Approximate values from a learned model for known or invented materials:

[ML-r2SCAN+rVV10 with HSE06 band edges] monolayer PtS2 on TiTe2 (remark: this method failed a lab check): Schottky barrier to the conduction band = 0.79 eV